Provenance: each value below was estimated by a machine-learned model emulating the named method, and none was calculated or measured. Some random noise has been added.

For the Ru(0001)/B-ended aluminium diboride-type HfB2(0001) interface with 0.44 ML of B (remark: this method has passed no lab check, and failed one on pairs that react), the relaxed film-substrate work of separation expected from ML-predicted r2SCAN+rVV10 is 4.19 J/m².
The dopant segregation energy (positive if the dopant prefers the semiconductor interior to every interface site) for Ti at an interstitial site at the buried interface of Zn-covered Si(111) (remark: an idealized interface), according to ML-predicted r2SCAN, is about -1.74 eV.
ML-predicted r2SCAN | an interface holding B at 9.0 atoms per nm² between CoAl(110) and WSi-ended W5Si3-type W5Si3(110) (remark: not checked against measurements) | relaxed work of separation (cost per unit area of detaching the film, with the impurity on the more favourable face) | 3.4 J/m²
Result for Re occupying one Zr site as a nearest neighbour of the Nb_i defect in ZrSiO4 (remark: all defects neutral), ML-predicted HSE06 level, pairwise binding energy: 6.8 eV.
Result for As on the Si sublattice and substitutional In on the Si site side by side in SiGe (F-43m) (remark: all defects neutral), ML-predicted HSE06 level, defect-defect binding energy: about 1.2 eV.
The entry for CuZn(110) on wurtzite-type GaN(10-10) with Mn at a coverage of 0.75 ML trapped beneath the film (remark: not checked against measurements) records the ML-predicted r2SCAN interfacial work of separation as 2.7 J/m2.
Based on ML-predicted HSE06, the defect-defect binding energy for silicon containing the Fe-on-Si substitution and substitutional Ge as nearest neighbours (remark: all defects neutral) is estimated at 0.1 eV.
When amorphous AlO1.29N0.14 on Si(001) with Sb at a site normally held by Si at the interface (remark: an idealized interface; a learned potential made the glass) is treated with ML-predicted r2SCAN, the best-site segregation energy is -0.8 eV.
Property: pair stabilization energy (energy saved by combining two neutral defects into a neutral complex); system: an extra Cr atom between lattice sites paired with Si substituting for Ge at nearest-neighbour distance in GeO2 (P42/mnm); ML-predicted HSE06 value: about 0.3 eV.
[ML-predicted HSE06] The defect binding energy (pair and separate parts all uncharged, positive means bound) for vanadium on the Si sublattice next to Pd at a site normally held by Si in SiGe, ordered as zinc blende (the real alloy is random) is 1.43 eV.
The ML-predicted r2SCAN value of the segregation energy (negative when the best interface site is more stable than a site inside the semiconductor) for Al occupying one Si site at the SiGe(110) face beneath a layer of YSb (remark: an idealized interface) is -0.47 eV.
Turning to interstitial B held at a cluster of four Bi substituted next to a vacancy in germanium, the ML-predicted HSE06 trapping energy (energy released when the neutral cluster binds one more neutral interstitial) amounts to about 1.3 eV.
The binding energy obtained with ML-predicted HSE06 for W at an interstitial site in the first coordination shell of one Zr atom in an interstitial position in hexagonal La2O3 (remark: all defects neutral) is 0.1 eV.
With exchange and correlation described by ML-predicted HSE06, the pair binding energy (energy of the isolated neutral defects minus that of the neutral pair) for Sb occupying one Ge site and Ni at a site normally held by Ge side by side in SiGe is 1.3 eV.
The segregation energy (dopant energy at the best interface site minus that inside the semiconductor) that ML-predicted r2SCAN assigns to an interface between amorphous In0.8Nb0.2O1.7 and Si(001) containing a single C interstitial (remark: an idealized interface; a learned potential made the glass) is about -2.9 eV.
Result for one Ta atom in an interstitial position immediately neighbouring one Sb atom in place of a host Se atom in bulk 2H-WSe2, ML-predicted HSE06 level, binding energy (neutral pair relative to its separate neutral parts, positive if bound): 1.92 eV.
